Approximate values from a learned model for possibly hypothetical materials

Formula; Method; Remark; Result
β-Al₁.₂₅In₀.₂₅Ga₀.₅O₃/β-Al₀.₂₅Ga₁.₇₅O₃ heterostructure on β-Al₀.₂₅Ga₁.₇₅O₃(010); an ML model of a dielectric-dependent hybrid with spin–orbit coupling; this method failed a lab check; conduction band offset ΔEc (positive if lower in β-Al₁.₂₅In₀.₂₅Ga₀.₅O₃) -0.49 eV
NaTaO₃/LaScO₃ heterostructure on Sr₀.₅Pb₀.₅TiO₃(001); an ML model of a dielectric-dependent hybrid with spin–orbit coupling; this method failed a lab check; conduction band offset ΔEc (positive if lower in NaTaO₃) 2.22 eV
Ca₀.₅Pb₀.₅Zr₀.₇₅Sn₀.₂₅O₃/BaZr₀.₅Sn₀.₅O₃ heterostructure on SrZrO₃(001); an ML model of a dielectric-dependent hybrid with spin–orbit coupling; this method failed a lab check; conduction band offset ΔEc (positive if lower in Ca₀.₅Pb₀.₅Zr₀.₇₅Sn₀.₂₅O₃) 0.86 eV
β-AlGaO₃/β-Al₀.₇₅Ga₁.₂₅O₃ heterostructure on β-Al₀.₅Ga₁.₅O₃(2̄01); an ML model of a dielectric-dependent hybrid with spin–orbit coupling; this method failed a lab check; conduction band offset ΔEc (positive if lower in β-AlGaO₃) -0.26 eV
BaSnO₃/Sr₀.₅Pb₀.₅SnO₃ heterostructure on PbZr₀.₂₅Sn₀.₇₅O₃(001); an ML model of a dielectric-dependent hybrid with spin–orbit coupling; this method failed a lab check; conduction band offset ΔEc (positive if lower in BaSnO₃) 0.86 eV
β-Al₁.₂₅Ga₀.₇₅O₃/β-Sc₂S₃ heterostructure on β-Al₁.₂₅In₀.₅Ga₀.₂₅O₃(2̄01); an ML model of a dielectric-dependent hybrid with spin–orbit coupling; this method failed a lab check; conduction band offset ΔEc (positive if lower in β-Al₁.₂₅Ga₀.₇₅O₃) -1.24 eV
AgTaO₃/PbTiO₃ heterostructure on NdScO₃(001); an ML model of a dielectric-dependent hybrid with spin–orbit coupling; this method failed a lab check; conduction band offset ΔEc (positive if lower in AgTaO₃) -0.38 eV
KTa₀.₅Sb₀.₅O₃/LaScO₃ heterostructure on Sr₀.₅Pb₀.₅SnO₃(001); an ML model of a dielectric-dependent hybrid with spin–orbit coupling; this method failed a lab check; conduction band offset ΔEc (positive if lower in KTa₀.₅Sb₀.₅O₃) 1.79 eV
KNbO3/La0.5Y0.5Al0.25Sc0.75O3 on LaScO3(001); an ML model of a dielectric-dependent hybrid with spin–orbit coupling; this method failed a lab check; conduction band offset ΔEc (positive if lower in KNbO₃) 3.23 eV
β-AlGaO₃/β-Al₀.₂₅In₀.₂₅Ga₁.₅O₃ heterostructure on β-Al₀.₅Ga₁.₅O₃(001); an ML model of a dielectric-dependent hybrid with spin–orbit coupling; this method failed a lab check; conduction band offset ΔEc (positive if lower in β-AlGaO₃) -0.96 eV
NaTa₀.₂₅Sb₀.₇₅O₃/AgNbO₃ heterostructure on LSAT(001); an ML model of a dielectric-dependent hybrid with spin–orbit coupling; this method failed a lab check; conduction band offset ΔEc (positive if lower in NaTa₀.₂₅Sb₀.₇₅O₃) -0.85 eV
SrSnO₃/Ba₀.₅Ca₀.₅HfO₃ heterostructure on SrTiO₃(001); an ML model of a dielectric-dependent hybrid with spin–orbit coupling; this method failed a lab check; conduction band offset ΔEc (positive if lower in SrSnO₃) 1.64 eV